Predictions of a model fitted to DFT for known or invented materials (not calculations):

[ML-r2SCAN+U] NiSi(PO4)2 (R3) (remark: without LO-TO splitting): highest-frequency Γ mode without LO–TO splitting = 1267 1/cm
[ML-r²SCAN] MgMn5S6 (C2/m) (remark: without LO-TO splitting): highest-frequency Γ mode without LO–TO splitting = 300 1/cm
[ML-PBE0] MgHfGeS5 (C2/c) (remark: without LO-TO splitting): highest-frequency Γ mode without LO–TO splitting = 434 1/cm
[ML-r2SCANh] LaSr2SbO6 (R-3, No. 148) (remark: without LO-TO splitting): highest-frequency Γ mode without LO–TO splitting = 726 1/cm
[ML-B3LYP] LuY2N3 (C2/m, No. 12) (remark: without LO-TO splitting): highest-frequency Γ mode without LO–TO splitting = 549 1/cm
[ML-r²SCAN] EuGeTaO6 (P312, No. 149) (remark: without LO-TO splitting): highest-frequency Γ mode without LO–TO splitting = 743 1/cm
[ML-r2SCAN+rVV10] Zn(H2VO4)2·2H2O (P21/c, No. 14) (remark: without LO-TO splitting): highest-frequency Γ mode without LO–TO splitting = 3626 1/cm
[ML-r2SCAN+rVV10] Y8Te4Pt3AuSe5 (Pmm2) (remark: without LO-TO splitting): highest-frequency Γ mode without LO–TO splitting = 208 1/cm
[ML-r²SCAN] Li2ZnGe (F-43m) (remark: without LO-TO splitting): highest-frequency Γ mode without LO–TO splitting = 376 1/cm
[ML-PBEsol+U] W3Pd2CuF18 (Pbam, No. 55) (remark: without LO-TO splitting): highest-frequency Γ mode without LO–TO splitting = 696 1/cm
[ML-HSE] Cu2HgO4 (P-1) (remark: without LO-TO splitting): highest-frequency Γ mode without LO–TO splitting = 720 1/cm
[ML-r²SCAN] InMgLiBaRb2F10 (P-1, No. 2) (remark: without LO-TO splitting): highest-frequency Γ mode without LO–TO splitting = 555 1/cm
[ML-r2SCAN+rVV10] SnBeAg2S4 (I-42m, No. 121) (remark: without LO-TO splitting): highest-frequency Γ mode without LO–TO splitting = 532 1/cm
[ML-r²SCAN] Bi5La3O12 (I-43m, No. 217) (remark: without LO-TO splitting): highest-frequency Γ mode without LO–TO splitting = 618 1/cm
[ML-r2SCAN+rVV10] Li2Se2N8·2H2O (P-1, No. 2) (remark: without LO-TO splitting): highest-frequency Γ mode without LO–TO splitting = 3664 1/cm
[ML-r²SCAN] C9H9N3O5 (P21) (remark: without LO-TO splitting): highest-frequency Γ mode without LO–TO splitting = 3328 1/cm
[ML-r2SCAN+U] Ag2VO8As2 (P21/c, No. 14) (remark: without LO-TO splitting): highest-frequency Γ mode without LO–TO splitting = 960 1/cm
[ML-r²SCAN] CsKMo3O10 (P-1) (remark: without LO-TO splitting): highest-frequency Γ mode without LO–TO splitting = 977 1/cm
[ML-r2SCAN+rVV10] Fr2TeCl6 (Fm-3m) (remark: without LO-TO splitting): highest-frequency Γ mode without LO–TO splitting = 274 1/cm
[ML-r2SCANh] Sn10Mg2Ba3Br30 (P-31m, No. 162) (remark: without LO-TO splitting): highest-frequency Γ mode without LO–TO splitting = 230 1/cm
[ML-r2SCAN+U+rVV10] Ge3H3LiMnO6 (P213, No. 198) (remark: without LO-TO splitting): highest-frequency Γ mode without LO–TO splitting = 2458 1/cm
[ML-r2SCANh] CaSO4 (C2) (remark: without LO-TO splitting): highest-frequency Γ mode without LO–TO splitting = 1204 1/cm
[ML-r2SCAN+U] Mo2RbO4 (C2/c, No. 15) (remark: without LO-TO splitting): highest-frequency Γ mode without LO–TO splitting = 672 1/cm
[ML-r²SCAN] Ga2Po3 (C2/m) (remark: without LO-TO splitting): highest-frequency Γ mode without LO–TO splitting = 222 1/cm
[ML-r2SCAN+rVV10] InRb3Te3O2 (C2/m, No. 12) (remark: without LO-TO splitting): highest-frequency Γ mode without LO–TO splitting = 722 1/cm
[ML-r²SCAN] MoBiO4F (P21/c, No. 14) (remark: without LO-TO splitting): highest-frequency Γ mode without LO–TO splitting = 932 1/cm
[ML-r2SCAN+U] perovskite VLaO3 (Pnma, No. 62) (remark: without LO-TO splitting): highest-frequency Γ mode without LO–TO splitting = 681 1/cm
[ML-r²SCAN] BiFe3O3F3 (R3, No. 146) (remark: without LO-TO splitting): highest-frequency Γ mode without LO–TO splitting = 563 1/cm
[ML-r2SCAN+U] SrO2 (P2/c, No. 13) (remark: without LO-TO splitting): highest-frequency Γ mode without LO–TO splitting = 930 1/cm
[ML-HSE] Al6NiNd2 (P4/mmm, No. 123) (remark: without LO-TO splitting): highest-frequency Γ mode without LO–TO splitting = 348 1/cm
[ML-r²SCAN] Bi2K3SbF12 (Pna21, No. 33) (remark: without LO-TO splitting): highest-frequency Γ mode without LO–TO splitting = 515 1/cm
[ML-r²SCAN] TaBa4SbN5 (P-1, No. 2) (remark: without LO-TO splitting): highest-frequency Γ mode without LO–TO splitting = 924 1/cm